# Output of a DFT surrogate for known or invented materials (not calculations)

| compound | functional | remark | density ρ [g/cm3] |
|---|---|---|---|
| amorphous Hf70Si25Zr5 oxide | ML-r2SCAN+rVV10 | a learned potential made the glass | 7.4 |
| Ta3Ge7Te10Se80 glass | ML-r2SCAN+rVV10 | a learned potential made the glass | 4.5 |
| amorphous Ti63Ge23Zr14 oxide | ML-r2SCAN+rVV10 | a learned potential made the glass | 4.2 |
| amorphous Hf71La29 oxynitride with 40% N | ML-r2SCAN+rVV10 | a learned potential made the glass | 8.7 |